A fitted model's guesses for known or invented materials

Calculations on a Pd3Mo gate on a-HfO2 with ML-r2SCAN meta-GGA (remark: a learned potential made the glass) yield an unrelaxed W_sep of 1.4 J/m2.

With ML-r2SCAN+rVV10 and PBEsol+U, we obtain for YMnInTe3 (space group Pnma) a total (electronic + ionic) dielectric constant of 24.